Machine-learning estimates, not calculations

compound; functional; remark; result
RaF2(111) [Fm-3m] covered by SrRuO3(010) [Pnma]; ML-r2SCAN+rVV10; this method failed a lab check: work of separation; work of interfacial separation 1.81 J/m²
Au2O3(110) [Fdd2] covered by ZnTe(111)A [F-43m]; ML-r2SCAN+rVV10; -; work of interfacial separation 2.24 J/m²
Ba2ZnN2(110) [I4/mmm] covered by YSe(100) [Fm-3m]; ML-r2SCAN+rVV10; this method failed a lab check: work of separation; work of interfacial separation 1.13 J/m²
Pd4Se(100) [P-42_1c] covered by Mo(110) [Im-3m]; ML-r2SCAN+rVV10; -; work of interfacial separation 4.56 J/m²
ZrRh3(110) [Pm-3m] covered by Nd(0001) [P6_3/mmc]; ML-r2SCAN+rVV10; -; work of interfacial separation 3.92 J/m²
P21/m HfSe3(001) on R-3c LaAlO3(01-12); ML-r2SCAN+rVV10; -; work of interfacial separation 0.41 J/m²
Cs2PtC2(10-10) [P-3m1] covered by CoSn2(110) [I4/mcm]; ML-r2SCAN+rVV10; this method failed a lab check: work of separation; work of interfacial separation 0.53 J/m²
K2Se(110) [Fm-3m] covered by HoTe(100) [Fm-3m]; ML-r2SCAN+rVV10; this method failed a lab check: work of separation; work of interfacial separation 0.42 J/m²
Y2SiO5(11-1) [C2/c] covered by ScSi(001) [Cmcm]; ML-r2SCAN+rVV10; this method failed a lab check: work of separation; work of interfacial separation 1.41 J/m²
Pm-3m PdCu3(111) on I4/mmm Cs2HgO2(001); ML-r2SCAN+rVV10; this method failed a lab check: work of separation; work of interfacial separation 0.5 J/m²
MoSi2(101) [I4/mmm] covered by TiAl(101) [P4/mmm]; ML-r2SCAN+rVV10; -; work of interfacial separation 3.4 J/m²
Ca2PI(10-14) [R-3m] covered by Cu(111) [Fm-3m]; ML-r2SCAN+rVV10; this method failed a lab check: work of separation; work of interfacial separation 1.16 J/m²
Ce(001) on Li3PO4(010) (lithiophosphate structure); ML-r2SCAN+rVV10; this method failed a lab check: a work of adhesion's change between two substrates; work of separation (WoS) 0.71 J/m²
LaCu2(10-11) [P6/mmm] covered by TaB2(10-11) [P6/mmm]; ML-r2SCAN+rVV10; -; work of interfacial separation 2.61 J/m²
CoCr2O4(111) [Fd-3m] covered by Bi(0001) [R-3m]; ML-r2SCAN+rVV10; this method failed a lab check: work of separation; work of interfacial separation 0.68 J/m²
Fm-3m Yb(111) on F-43m AlP(111)A; ML-r2SCAN+rVV10; this method failed a lab check: work of separation; work of interfacial separation 1.78 J/m²
Nd2O2Se(01-11) [P-3m1] covered by Al(100) [Fm-3m]; ML-r2SCAN+rVV10; this method failed a lab check: work of separation; work of interfacial separation 0.88 J/m²
SiTe2(10-10) [P-3m1] covered by ScSi(001) [Cmcm]; ML-r2SCAN+rVV10; -; work of interfacial separation 1.52 J/m²
P63/mmc Nb2GaC(0001) on I4/mcm V5Si3(101); ML-r2SCAN+rVV10; -; work of interfacial separation 4.8 J/m²
V(110) on TaN-ended TaN(10−11) (tungsten carbide structure); ML-r2SCAN+rVV10; this method has passed no lab check, and failed one on pairs that react; work of separation (WoS) 4.95 J/m²
In2Se3(10-10) [P6_1] covered by TaSe3(001) [P2_1/m]; ML-r2SCAN+rVV10; this method failed a lab check: work of separation; work of interfacial separation 0.3 J/m²
SrH2(011) [Pnma] covered by CoSn2(100) [I4/mcm]; ML-r2SCAN+rVV10; this method failed a lab check: work of separation; work of interfacial separation 0.84 J/m²
NiSi3P4(100) [I-42m] covered by InPO4(112) [Cmcm]; ML-r2SCAN+rVV10; -; work of interfacial separation 0.73 J/m²
TaN(10-11) [P-6m2] covered by Co2AlSi2(0001) [P-3m1]; ML-r2SCAN+rVV10; -; work of interfacial separation 3.58 J/m²
Fm-3m La(111) on P6422 TaSi2(10-10); ML-r2SCAN+rVV10; -; work of interfacial separation 3.09 J/m²
LaOS(201) [Cmce] covered by PdAs2(100) [Pa-3]; ML-r2SCAN+rVV10; this method failed a lab check: work of separation; work of interfacial separation 0.88 J/m²
NbRh3(100) [Pm-3m] covered by Zr3Ge(100) [P4_2/n]; ML-r2SCAN+rVV10; -; work of interfacial separation 4.58 J/m²
I4/mmm Sr4P2O(001) on P21/m V2O5(001); ML-r2SCAN+rVV10; -; work of interfacial separation 1.22 J/m²
GeSe(001) [Pnma] covered by LaCu2(0001) [P6/mmm]; ML-r2SCAN+rVV10; this method failed a lab check: work of separation; work of interfacial separation 1.8 J/m²
TiNiSn(110) [F-43m] covered by BaO2(110) [I4/mmm]; ML-r2SCAN+rVV10; -; work of interfacial separation 1.64 J/m²
ZnSnAs2(101) [I-42d] covered by Sn(100) [I4_1/amd]; ML-r2SCAN+rVV10; this method failed a lab check: work of separation; work of interfacial separation 0.65 J/m²
SnO(001) [P4/nmm] covered by Ag2O3(010) [Fdd2]; ML-r2SCAN+rVV10; -; work of interfacial separation 3.76 J/m²